N3 Si1 Ti4 (R-3m) / ML-r²SCAN+rVV10 / bulk elastic modulus: 238 GPa
Ca2 Mg3 Sr2 (Cmmm) / ML-DFT-r2SCAN / bulk elastic modulus: 20.2 GPa
La1 Li1 O6 Sr1 Te1 (Pc) / ML-r²SCAN+rVV10 / bulk elastic modulus: 107 GPa
As10 Ba3 Mn5 Rb5 Zr2 (C2/m) / ML-DFT-r2SCAN / bulk elastic modulus: 30.0 GPa
Al2 Tm3 W1 (P3) / ML-DFT-r2SCAN / bulk elastic modulus: 82 GPa
Cu2 O5 Pt1 (C2/c) / ML-DFT-r2SCAN / bulk elastic modulus: 183 GPa
O4 S1 Sr1 (Cmcm) / ML-r²SCAN+U+rVV10 / bulk elastic modulus: 60 GPa
Ge2 O6 Ti1 (C2) / ML-r²SCAN+rVV10 / bulk elastic modulus: 25.6 GPa